{"compound": "Pt3Sn(111) coating on strontium hafnate (001) (orthorhombic perovskite structure)", "method": "ML-r²SCAN+rVV10", "remark": "this method failed a lab check", "work of separation [J/m^2]": 1.23}